Estimated by a model fitted to DFT

We ran ML-estimated r²SCAN+rVV10 on Ru(10-10) grown on YPt3(100) and found that its work of separation is 4.58 J m-2.

When I4/mmm MoSi2(101) on Pnma PtSi(100) is calculated with ML-estimated r²SCAN+rVV10, the work of separation is 3.18 J m-2.

When CaMg2As2(10-11) grown on BaTe3(100) is calculated with ML-estimated r²SCAN+rVV10, the work of separation is 0.49 J m-2.

We ran ML-estimated r²SCAN+rVV10 on Ag3Sn(001) grown on As2SO6(001) (remark: this method failed a lab check: work of separation) and found that its work of separation is 0.33 J m-2.

When Fm-3m ThSe(100) on P4/mbm YB4(100) is calculated with ML-estimated r²SCAN+rVV10, the work of separation is 1.92 J m-2.

When Fd-3m LaMg2(100) on P63/mmc AuSn(10-11) is calculated with ML-estimated r²SCAN+rVV10, the work of separation is 2.76 J m-2.

We ran ML-estimated r²SCAN+rVV10 on P-6m2 MoP(10-11) on Pnnm CuSe2(001) and found that its work of separation is 2.26 J m-2.

We ran ML-estimated r²SCAN+rVV10 on Fm-3m HfN(100) on Pna21 ZnSiN2(100) (remark: this method failed a lab check: work of separation) and found that its work of separation is 2.44 J m-2.

We ran ML-estimated r²SCAN+rVV10 on Zn(0001) grown on Hf3Si2(110) and found that its work of separation is 3.12 J m-2.

When DyH2(111) grown on NbAu2(11-20) is calculated with ML-estimated r²SCAN+rVV10, the work of separation is 2.59 J m-2.

We ran ML-estimated r²SCAN+rVV10 on Mo(100) grown on MgS(100) (remark: this method failed a lab check: work of separation) and found that its work of separation is 1.82 J m-2.

We ran ML-estimated r²SCAN+rVV10 on TaSi2(10-10) grown on Al(100) and found that its work of separation is 2.77 J m-2.

When P4/mmm NbRu(101) on I-42d AgAlTe2(101) is calculated with ML-estimated r²SCAN+rVV10 (remark: this method failed a lab check: work of separation), the work of separation is 2.06 J m-2.

When YRh2(110) grown on LiGa(110) is calculated with ML-estimated r²SCAN+rVV10, the work of separation is 2.75 J m-2.

We ran ML-estimated r²SCAN+rVV10 on Au(110) grown on NaScO2(10-14) (remark: this method failed a lab check: work of separation) and found that its work of separation is 0.78 J m-2.

When HgIn(01-12) grown on SiO2(100) [I-42d] is calculated with ML-estimated r²SCAN+rVV10 (remark: this method failed a lab check: work of separation), the work of separation is 1.43 J m-2.

We ran ML-estimated r²SCAN+rVV10 on the Al3Sc(111)/LaGaO3(120) interface (remark: this method failed a lab check: a work of adhesion's change between two substrates) and found that its work of separation is 1.57 J m-2.

When the Pd(001)/LiNbO3(11−20) interface is calculated with ML-estimated r²SCAN+rVV10 (remark: this method failed a lab check: a work of adhesion's change between two substrates), the work of separation is 1.04 J m-2.

When TiRe(110) grown on In4Te3(010) is calculated with ML-estimated r²SCAN+rVV10 (remark: this method failed a lab check: work of separation), the work of separation is 1.55 J m-2.

We ran ML-estimated r²SCAN+rVV10 on CaCl2(010) grown on Mg2NF(001) and found that its work of separation is 0.47 J m-2.

When P-6m2 ZrTe(10-10) on P6/mmm VB2(10-11) is calculated with ML-estimated r²SCAN+rVV10, the work of separation is 0.8 J m-2.

We ran ML-estimated r²SCAN+rVV10 on AgGaSe2(101) grown on KErS2(0001) and found that its work of separation is 0.31 J m-2.

We ran ML-estimated r²SCAN+rVV10 on W5Si3(101) grown on LiI(111) (remark: this method failed a lab check: work of separation) and found that its work of separation is 0.83 J m-2.

We ran ML-estimated r²SCAN+rVV10 on NbIr(100) grown on Al(111) and found that its work of separation is 4.69 J m-2.

We ran ML-estimated r²SCAN+rVV10 on CoAl(110) on OsB2(110) (ruthenium diboride structure) (remark: this method has passed no lab check, and failed one on pairs that react) and found that its work of separation is 4.09 J m-2.

When AlInAs2(100) [zincblende (110)] grown on MgSiN2(010) is calculated with ML-estimated r²SCAN+rVV10, the work of separation is 1.23 J m-2.

We ran ML-estimated r²SCAN+rVV10 on Fm-3m Pb(100) on I4/mcm Nb5Ge3(110) and found that its work of separation is 2.09 J m-2.

When NbP(001) grown on MgV2O6(001) is calculated with ML-estimated r²SCAN+rVV10 (remark: this method failed a lab check: work of separation), the work of separation is 2.75 J m-2.

When CoB(110) grown on TiAl3(001) is calculated with ML-estimated r²SCAN+rVV10, the work of separation is 4.41 J m-2.

We ran ML-estimated r²SCAN+rVV10 on Sb(0001) grown on HoRh(111) and found that its work of separation is 2.17 J m-2.

When Li2PdO2(011) grown on rhombohedral CuAlO2(11-20) is calculated with ML-estimated r²SCAN+rVV10, the work of separation is 1.75 J m-2.

We ran ML-estimated r²SCAN+rVV10 on VTc(100) grown on LaMg2(111) and found that its work of separation is 3.26 J m-2.